Learned estimates of DFT results for materials that may not exist (not first-principles results).

[ML-HSE] GaN (space group Fmm2), (010) surface, from the bulk band edges: ionization energy = 6.51 eV
[ML-HSE] PRbO₃ (space group P2₁/c), (010) surface, from the bulk band edges: ionization energy = 7.63 eV